1. Sm3CoNi3 (C2/m): ML-r2SCAN+rVV10 incompressibility 84 GPa
2. ML tin disulfide in contact with gallium (010): ML-r2SCAN+rVV10 with HSE06 band edges (remark: this method failed a lab check) electron Schottky barrier 0.77 eV
3. Ta-terminated ditantalum nitride (0001)/iridium (001) interface: ML-r2SCAN+rVV10 (remark: this method failed a lab check) interfacial cleavage energy 6.59 J m⁻²
4. Sc$_{2}$Al$_{2}$AsPt$_{2}$N (No. 8): ML-r2SCAN meta-GGA formation energy per atom -1.26 eV per atom
5. Ba2LuAg5S6 (C2/m): ML-HSE06 hybrid DFT predicted band gap 2.26 eV
6. NiThF$_{6}$ (No. 148), Ni interstitial ($\mathrm{Ni_{i}}$): ML-DD-RSH-CAM (remark: further charges may be stable) (+/0) donor level above the valence band 6.84 eV
7. lutetium tantalate (LuTaO$_{4}$) (No. 88), Lu interstitial ($\mathrm{Lu_{i}}$): ML-r2SCAN with HSE06 band edges (remark: further charges may be stable) (+/0) donor level above the valence band 4.79 eV
8. Ga$_{4}$SiSb$_{2}$Te (No. 121): ML-GW (G0W0 from r2SCAN) predicted band gap 1.18 eV
9. indium deposited on H-terminated diamond (110): ML-r2SCAN with HSE06 band edges (remark: this method failed a lab check) electron Schottky barrier 4.91 eV
10. neodymium oxyselenide (Nd$_{2}$O$_{2}$Se) (No. 164), (21$\bar{3}$2) facet: ML-r2SCAN meta-GGA (remark: 4f levels left out) IP 4.85 eV
11. ZnTi (101) surface (No. 123): ML-r2SCAN meta-GGA E$_{vac}$ − E$_{F}$ 4.36 eV
12. Fe$_{8}$TiSi$_{3}$Ge$_{2}$Te$_{2}$ (No. 143): ML-r2SCAN meta-GGA predicted band gap 0.00 eV